Estimated by a model fitted to DFT

* I4/mmm In(110) on P63/mmc Zr(0001): estimated r²SCAN+rVV10 work of separation 2.56 J/m²
* P4/mmm TiAl(101) on Fm-3m ZrC(100): estimated r²SCAN+rVV10 work of separation 2.47 J/m²
* C2/c LiTa3O8 (110) grown on R-3m barium hexafluorotitanate (01-12): estimated r²SCAN+rVV10 work of separation 0.83 J/m²
* I-43d Sc4C3 (110) grown on Pnma lanthanum scandate (001): estimated r²SCAN+rVV10 work of separation 1.8 J/m²
* P6/mmm LaCu2 (0001) grown on R-3m SrSn2As2 (0001): estimated r²SCAN+rVV10 work of separation 1.59 J/m²
* P63/mmc AlTi4N3 (0001) grown on 4H silicon carbide (0001)B: estimated r²SCAN+rVV10 (remark: this method failed a lab check: work of separation) work of separation 6.14 J/m²
* Cmcm indium(I) bromide (010) grown on Fm-3m calcium fluoride (111): estimated r²SCAN+rVV10 work of separation 0.26 J/m²
* sodium (110) deposited on lithium oxide (110): estimated r²SCAN+rVV10 (remark: this method failed a lab check: a work of adhesion's change between two substrates) work of separation 0.4 J/m²
* I4/mmm Ca4As2O (001) grown on Fm-3m lithium hydride (100): estimated r²SCAN+rVV10 work of separation 0.43 J/m²
* I4/mmm hafnium dihydride (101) grown on I222 Ag2BaSnSe4 (010): estimated r²SCAN+rVV10 (remark: this method failed a lab check: work of separation) work of separation 1.28 J/m²
* Pm-3m BaNbO3 (100) grown on P21/m hafnium tritelluride (001): estimated r²SCAN+rVV10 work of separation 1.3 J/m²
* I4/mcm Zr2Ni (110) grown on Fd-3m LuRh2 (111): estimated r²SCAN+rVV10 work of separation 5.28 J/m²
* I4/mcm Ir3Si(110) on I41/amd ScVO4(110): estimated r²SCAN+rVV10 (remark: this method failed a lab check: work of separation) work of separation 1.62 J/m²
* Pm-3m ZrRh3 (100) grown on P-6m2 zirconium monotelluride (10-11): estimated r²SCAN+rVV10 work of separation 3.79 J/m²
* C2/c niobium pentoxide (001) grown on P3121 beryllium fluoride (10-11): estimated r²SCAN+rVV10 work of separation 0.89 J/m²
* Fd-3m LiGa(110) on Pca21 PtGeSe(010): estimated r²SCAN+rVV10 (remark: this method failed a lab check: work of separation) work of separation 1.21 J/m²